Compound & Symmetry & Method & Electron effective mass [m₀] \\
\hline
RhNBr$_2$ & P3m1 & ML-r2SCAN+rVV10 & 0.8 \\
Ca$_2$PuZrN$_4$ & P2/m & ML-r2SCAN & 0.7 \\
NaBiGeO4 & Pnma & ML-r2SCAN & 0.9 \\
PaO(PO$_4$) & C2/c & ML-r2SCAN & 36 \\